Estimates, from a fitted model

# ML-estimated low-frequency dielectric constant
Ba2BNbO6 is 25
AgTmTe3O11 is 12
KPrSc0.4Sb1.6H4O9 is 11
Ba2Ho0.2Fe0.8NbCe0.018O6.04 is 43
SrSbO2N (I4/mcm) is 15
K2MgO2 is 9
MgZrV2O8 is 12
Nb2PrCsS7 is 29